La2RuH6 (space group Fm-3m) (at 300 K) was studied in ML-r2SCAN, where its tunnelling percent of conductivity equals 1. CaGeSe3 (space group Cmce, #64) (at a temperature of 300 K) was studied in ML-r2SCAN+rVV10, where its tunnelling percent of conductivity equals 17. InCr2AsO6 (space group R3) (at 300 K) was studied in ML-r2SCAN+U, where its tunnelling percent of conductivity equals 2. Ba2SrCaTe4 (space group P2/m, #10) (at a temperature of 300 K) was studied in ML-r2SCAN+rVV10, where its tunnelling percent of conductivity equals 3. CdNiScO4 (space group C2/c, #15) (at a temperature of 300 K) was studied in ML-r2SCAN+U, where its tunnelling percent of conductivity equals 3. Within ML-r2SCAN+U, TaZn2CrF12 (space group R-3) (at 300 K) is found to have a tunnelling percent of conductivity of 15. Within ML-r2SCAN, pyrochlore Dy2Tc2O7 (at a temperature of 300 K) is found to have a tunnelling percent of conductivity of 16. ZnTc2O8 (space group P-3) (at 300 K) was studied in ML-r2SCAN, where its tunnelling percent of conductivity equals 24. Within ML-r2SCAN, La3(WO6)(BO3) (space group R32, #155) (at a temperature of 300 K) is found to have a tunnelling percent of conductivity of 27. NiNb2O6 (space group Pbcn) (at 300 K) was studied in ML-r2SCAN+U, where its tunnelling percent of conductivity equals 9. Within ML-r2SCAN+rVV10, Mg2SnGeAs4 (space group I-4) (at 300 K) is found to have a tunnelling percent of conductivity of 1. InS2GeO6 (space group R3, #146) (at a temperature of 300 K) was studied in ML-r2SCAN+U, where its tunnelling percent of conductivity equals 22. Within ML-r2SCAN+rVV10, SrCa2As2 (space group P-3m1) (at 300 K) is found to have a tunnelling percent of conductivity of 3. Within ML-r2SCAN+rVV10, Ag2GaAlTe4 (space group I-4, #82) (at a temperature of 300 K) is found to have a tunnelling percent of conductivity of 5. AgLuPo2O6 (space group Pmc21, #26) (at a temperature of 300 K) was studied in ML-r2SCAN, where its tunnelling percent of conductivity equals 35. Ni2FeTeO6 (space group P1, #1) (at a temperature of 300 K) was studied in ML-r2SCAN+U, where its tunnelling percent of conductivity equals 4. ZnInAlS2Se2 (space group P1) (at 300 K) was studied in ML-r2SCAN+rVV10, where its tunnelling percent of conductivity equals 0. BaTaAsO6 (space group P-31c, #163) (at a temperature of 300 K) was studied in ML-r2SCAN, where its tunnelling percent of conductivity equals 7. Within ML-r2SCAN, CsV3Cu10Te12S (space group P1, #1) (at a temperature of 300 K) is found to have a tunnelling percent of conductivity of 7. Within ML-r2SCAN, cadmium tetraphosphide (space group C2221, #20) (at a temperature of 300 K) is found to have a tunnelling percent of conductivity of 10. Within ML-r2SCAN+U, CsFe3(SeO3)2F6 (space group P-3m1, #164) (at a temperature of 300 K) is found to have a tunnelling percent of conductivity of 19. Within ML-r2SCAN+rVV10, Ca2MgBr6 (space group C2/m, #12) (at a temperature of 300 K) is found to have a tunnelling percent of conductivity of 10. Within ML-r2SCAN+rVV10, CsSmCdSe3 (space group Cmcm, #63) (at a temperature of 300 K) is found to have a tunnelling percent of conductivity of 7. HNi2(BO3)F2 (space group C2, #5) (at a temperature of 300 K) was studied in ML-r2SCAN, where its tunnelling percent of conductivity equals 6. Within ML-r2SCAN+rVV10, BaN3 (space group P21/c) (at 300 K) is found to have a tunnelling percent of conductivity of 16. Within ML-r2SCAN+rVV10, RbOCl (space group P4/nmm, #129) (at a temperature of 300 K) is found to have a tunnelling percent of conductivity of 11. Within ML-r2SCAN, ruthenium diantimonide (space group Pnnm, #58) (at a temperature of 300 K) is found to have a tunnelling percent of conductivity of 0. SrGe(BO3)2 (space group R-3) (at 300 K) was studied in ML-r2SCAN, where its tunnelling percent of conductivity equals 3. Within ML-r2SCAN+U, FeGaH6 (space group R32, #155) (at a temperature of 300 K) is found to have a tunnelling percent of conductivity of 7. Within ML-r2SCAN+U, La2BaO4 (space group P42/ncm, #138) (at a temperature of 300 K) is found to have a tunnelling percent of conductivity of 23. PtMgS3 (space group P-42m) (at 300 K) was studied in ML-r2SCAN+rVV10, where its tunnelling percent of conductivity equals 1. Within ML-r2SCAN, Sc3GaO6 (space group Cmc21, #36) (at a temperature of 300 K) is found to have a tunnelling percent of conductivity of 15.